Si0.28125Ge0.71875/Si0.375Ge0.625 on Si0.5Ge0.5(001) by ML-HSE06+SOC (remark: this method failed a lab check) -> conduction-band offset (Si0.375Ge0.625 minus Si0.28125Ge0.71875) 0.0 eV
Fm-3m PrH2(110)/Pnnm NiSb2(101) by ML-r²SCAN+rVV10 (remark: this method failed a lab check) -> W_sep 1.7 J/m2
F11GaK2LiNa5 (P21/m) by ML-HSE06 -> ε∞ 1.9
Zn/AlN(000-1) Schottky junction by ML-r2SCAN -> interface energy per unit area 1.6 J/m2
amorphous Hf52Al30Ti12Zr6 oxide by ML-r²SCAN with HSE06's shift (remark: a learned potential made the glass; this method failed a lab check) -> predicted optical band gap (Tauc) 4.3 eV
monolayer ZrS2 on Cu(111) by ML-r²SCAN+rVV10 -> unrelaxed W_sep 1.2 J/m2
tungsten, isolated Ir solute atom by ML-r2SCAN -> impurity solution energy relative to its pure element 0.7 eV
Fm-3m Pd(100) on Cmc21 Mg2PN3(100) by ML-r²SCAN+rVV10 with HSE06 band edges (remark: this method failed a lab check) -> n-type Schottky barrier 3.6 eV